# Machine-learning estimates for possibly hypothetical materials (not first-principles results)

Calculations on LaSr3Si8 in R32 with ML-r²SCAN yield a Debye temperature of 360 K.

With ML-r²SCAN, we obtain for Al8Pd4Mg in I4/mmm a Debye temperature of 445 K.

With ML-r²SCAN, we obtain for LaOs2B2 in Fddd a Debye temperature of 314 K.

With ML-r²SCAN, we obtain for CoScZn2 in P4mm a Debye temperature of 361 K.

Calculations on Mn2SO5H2 in Pnma with ML-r2SCAN+U yield a Debye temperature of 426 K.

Calculations on dipotassium hexafluorotitanate in Fm-3m with ML-r²SCAN yield a Debye temperature of 256 K.

With ML-r²SCAN, we obtain for In5PdMg in P4/mmm a Debye temperature of 132 K.

Calculations on IrRh4Pd4 in I4/mmm with ML-r²SCAN yield a Debye temperature of 382 K.

With ML-r²SCAN, we obtain for Mg4AgSn3Rh4N in P4mm a Debye temperature of 316 K.

With ML-r²SCAN, we obtain for Y2N5In4 in C2/m a Debye temperature of 422 K.

With ML-r²SCAN, we obtain for Rh3OsSr2 in Pmm2 a Debye temperature of 252 K.

Calculations on U2SbAs in P4/mmm with ML-r2SCAN+rVV10 yield a Debye temperature of 228 K.

Calculations on Ni4Ca2Ge3P in P4mm with ML-r²SCAN yield a Debye temperature of 395 K.

Calculations on BaRhGe2 in Cmcm with ML-r²SCAN yield a Debye temperature of 238 K.

Calculations on Nb8MnSc7 in Cm with ML-r²SCAN yield a Debye temperature of 294 K.

Calculations on W5Pd4MnSr7 in C2/m with ML-r²SCAN yield a Debye temperature of 196 K.

Calculations on Ba6Cu4SbIrAu2 in Pmmn with ML-r²SCAN yield a Debye temperature of 160 K.

Calculations on Al6Ca3AsP2 in P-3m1 with ML-r²SCAN yield a Debye temperature of 448 K.

Calculations on Ga10Cr8SiO29 in P4mm with ML-r2SCAN+U yield a Debye temperature of 625 K.

Calculations on Mg4Cu4NiSn3 in Cmcm with ML-r²SCAN yield a Debye temperature of 318 K.

Calculations on GaAg6Ca12 in Im-3 with ML-r²SCAN yield a Debye temperature of 200 K.

With ML-r²SCAN, we obtain for Zn5Mn3 in Cmmm a Debye temperature of 350 K.

With ML-r²SCAN, we obtain for Y2FeSC in P4/mmm a Debye temperature of 448 K.

With ML-r²SCAN, we obtain for Ga4Pd8La in P-6 a Debye temperature of 264 K.